Estimates, from a fitted model

# ML-estimated enthalpy of formation [eV per atom]; ML-estimated total thermal conductivity [W/m·K]; ML-estimated Hill shear modulus [GPa]; ML-estimated linear thermal expansion coefficient [10⁻⁶/K]
Yb0.1Lu1.9O3 (Ia-3) is -3.92 8.1 74 7.7
ErPt is -1.20 29.9 41.3 12
HgNiTe₃ is -0.18 6.0 17.4 16
Sb3N is 0.16 3.98 30.0 13
Sb3Se4 is -0.25 0.93 14.6 20
NiS₁.₇₁Se₀.₂₉ (Pa3̄) is -0.42 4.12 54 12
EuZn₆Sb₅ is -0.32 2.65 20.4 16
RbIBr2 is -1.12 0.500 4.63 50
Cs₂ReBr₆ is -1.27 0.56 6.5 36
MnFe₅ (F4̄3m) is 0.01 32.5 78 12
InCo₂ is 0.06 16.5 47.1 15
BeGa₂O₄ is -2.52 13.2 107 7.6
CPF5 (C2/c) is -2.18 2.04 5.3 32
Rb₂PbS₃ is -0.89 0.86 8.0 27
zirconium tetrabromide (I4₁/amd) is -1.58 0.89 6.4 29
BaIn₂.₂₄Tl₀.₇₆ is -0.42 12.8 20.6 19
ScNa₃Cl₆ (P3̄1c) is -2.24 1.52 10.3 30
NiAl₂ is -0.47 91 55 12
AgNiS2 (R-3m) is -0.31 6.2 21.6 13
Mg(HSe)₂ is -0.62 3.59 10.1 19
LuNi₁₃ is -0.15 53 78 12
Gd₄Fe₄Cl₇ is -1.56 1.61 20.4 19
Mn2.97Fe0.03O4 (I41/amd) is -2.04 4.74 51 9
KZnCl₃ is -1.82 0.89 8.8 30